Estimates, from a fitted model

Table. ML-estimated optical refractive index.
Rb₂GeCl₆: 1.7
Rb₄Al₂Se₅: 2.0
TbAsO₂Cl₃F₉: 1.5
SrBe₂Sb₂: 3.5
In₀.₄₇Sb₁.₅₃Te₀.₁₅: 3.8
Pb₀.₄₉₆₈Ba₀.₁₂₄₂Cd₀.₃Sr₀.₀₇₉F₂: 1.7
Fm3̄m Na₆S₂BrO₈F: 1.5
MnPH₄O₄: 1.6
CaH2CBrO3: 1.7
BeB₂: 2.3
Zr3O3N2: 2.5
(NH₄)₂PtCl₄: 1.8
Cs2NiCl4: 1.6
SrYb₆Si₇O₂₄: 1.7
Ia-3d Na3Li3In2Cl12: 1.6
Y0.18Hf0.82O1.9: 2.1
KV₀.₈P₀.₂H₂O₄: 1.7
SrZn(SiO3)2: 1.7
I41/amd Nb0.16Ta0.84AlO4: 2.0
SiTe₂H₁₆Cl₁₂O₆: 1.7
AlSPPb₂O₉: 1.9
CuMn0.98Ni0.02O2: 2.9
Ca₂ZnAs₂(H₂O₅)₂: 1.7
KClO7H6: 1.4
AgZnCl₃: 1.8
N₄Br₇: 2.2
Rb₃FeC₆N₆: 1.6
Rb₀.₆Cs₀.₄NiCl₃: 1.7
Ag₀.₈₁Na₀.₁₉AlSiO₄: 1.6
In₀.₀₄₂Sb₀.₇₉₈Ir₀.₉Se: 4.3
Pnma Zn₇Si₃O₁₂F₂: 1.7
RbAsO₃: 1.6